Ba3Fe3Ge2NbO14 (P321), T/K = 300 by ML-r²SCAN+U => isotopically pure lattice thermal conductivity 2.06 W/(m K)
PbAg2Se2 (P-3m1) by ML-r²SCAN => mean lattice thermal conductivity with one isotope of each element at 300 K by the Boltzmann equation in r2SCAN 0.48 W/(m K)
Pd3Mg2O8 (R-3m), T/K = 300 by ML-r²SCAN => isotopically pure lattice thermal conductivity 24.2 W/(m K)
SnIn2BeP4 (Cm), temperature: 300 by ML-r²SCAN+rVV10 => mean lattice thermal conductivity with one isotope of each element at 300 K by the Boltzmann equation in r2SCAN 25.0 W/(m K)
V4SrNa2O12 (Cmm2), T/K = 300 by ML-r²SCAN => isotopically pure lattice thermal conductivity 1.17 W/(m K)
InErO3 (Pnma), T/K = 300 by ML-r²SCAN+U => isotopically pure lattice thermal conductivity 1.99 W/(m K)
SbV3O8 (P1), T/K = 300 by ML-r²SCAN+U => isotopically pure lattice thermal conductivity 9.2 W/(m K)
TiGa2CaO6 (R3), T/K = 300 by ML-r²SCAN => isotopically pure lattice thermal conductivity 4.2 W/(m K)
MgMn2F6 (P-4), T/K = 300 by ML-r²SCAN+U => isotopically pure lattice thermal conductivity 3.3 W/(m K)
C15H19NO4S (P2_1), T/K = 300 by ML-r²SCAN+rVV10 => isotopically pure lattice thermal conductivity 1.28 W/(m K)
BiKO3 (P-1), at 300 K by ML-r²SCAN+U => isotopically pure lattice thermal conductivity 1.56 W/(m K)
Sn2Sr2BaNa2 (R-3m), temperature: 300 by ML-r²SCAN+rVV10 => mean lattice thermal conductivity with one isotope of each element at 300 K by the Boltzmann equation in r2SCAN 1.23 W/(m K)